Values estimated by a neural network for possibly hypothetical materials (not first-principles results):

| Compound | Space group | Case | Method | Remark | Result |
|---|---|---|---|---|---|
| cubic HfMnIrGe | F4̄3m, #216 | (331) facet, from the bulk band edges | ML-HSE06 | - | VBM depth below vacuum 3.92 eV |
| C7H9N2O4As | P-1 | - | ML-r2SCAN+rVV10 | - | effective mass of electrons 5.3 m₀ |
| hexagonal Al₂SiB₂ | P6₃mc, #186 | - | ML-r²SCAN | - | estimated E_g 0.00 eV |
| orthorhombic Hf₅In₄Mo₉Rh₂W₆ | Pbam, #55 | (170) facet | ML-r2SCAN+rVV10 | - | workfunction 4.34 eV |
| tetragonal Ca₄SnO₅ | I4, #79 | - | ML-r²SCAN | - | direction-averaged coefficient of linear thermal expansion (CLTE) at 300 K 12.9 10⁻⁶/K |
| rhombohedral V₁₆Mo₁₆O₈₇Se | R3m, #160 | (0001) facet | ML-r2SCAN+rVV10 | - | γ_surf 0.22 J m-2 |
| monoclinic Zr₃Nb₄V₂Se₂₁O | Cm, #8 | - | ML-r2SCAN+rVV10 | - | compression modulus 35.4 GPa |
| orthorhombic HgZnAs₂O₇ | Imma, #74 | - | ML-HSE06 | - | formation energy from the elements -1.11 eV atom⁻¹ |
| cubic ScNiPtAl | F4̄3m, #216 | neutral Pt vacancy defect (v_{Pt}), Pt-rich | ML-r2SCAN+rVV10 | - | energy of formation 2.49 eV |
| Sr3Au4Zn2 | C2/m | - | ML-r²SCAN | - | formation energy from the elements -0.69 eV atom⁻¹ |
| trigonal LiMnSe₂ | P3̄1m, #162 | - | ML-r²SCAN | - | shear modulus 26.6 GPa |
| tetragonal BaZrAs₂ | I4̄2d, #122 | - | ML-r²SCAN | - | estimated E_g 0.98 eV |
| SnGeBi4Se8 | Cccm | - | ML-rev-vdW-DF2 | - | estimated E_g 0.00 eV |
| amorphous Ge₂₂Si₃₅Te₄₃ (at.%) | - | - | ML-r2SCAN+rVV10 | a learned potential made the glass | density ρ 4.51 g cm⁻³ |
| tetragonal Sr₂Ge₇O₁₆ | I4̄, #82 | P atom occupying an O lattice site (P_{O}), at the chemical potential limit most favorable to the defect | ML-r2SCAN with HSE06 band edges | further charges may be stable | midgap formation energy 3.00 eV |
| amorphous Al₀.₄₇Y₀.₂₈Si₀.₂₅O₁.₃₃N₀.₂ | - | - | ML-r2SCAN+rVV10 | a learned potential made the glass | ΔE_form -3.07 eV atom⁻¹ |
| monoclinic KEuAs₂O₇ | C2, #5 | - | ML-r²SCAN | - | formation energy from the elements -2.02 eV atom⁻¹ |
| P21/m TiS3(001) on C2/m MgV2O6(001) | - | - | ML-r2SCAN+rVV10 | this method failed a lab check | interfacial work of separation 0.32 J m-2 |
| orthorhombic ordered Cs₀.₅Na₀.₅C | Pbcm, #57 | (111) facet | ML-r²SCAN | - | VBM depth below vacuum 3.76 eV |
| orthorhombic KFeO₂ | Fdd2, #43 | - | ML-r²SCAN | without LO-TO splitting | top zone-centre optical mode 745 cm⁻¹ |
| amorphous (SiO₂)₀.₆₅(Al₂O₃)₀.₁₉₇(B₂O₃)₀.₀₇₆(TiO₂)₀.₀₇₆ | - | - | ML-r2SCAN+rVV10 | a learned potential made the glass | elastic modulus (E) 72 GPa |
| amorphous Ta₆₄Co₁₁Zr₆B₁₉ (at.%) | - | - | ML-r²SCAN | a learned potential made the glass | ΔE_form -0.08 eV atom⁻¹ |
| Al₂O₃ covered by Ru₃Ti | - | - | ML-r²SCAN | a learned potential made the glass; this method failed a lab check | metal gate effective work function 4.33 eV |
| monoclinic Y₁₅IrHf₁₆ | Pc, #7 | - | ML-r²SCAN | - | estimated E_g 0.00 eV |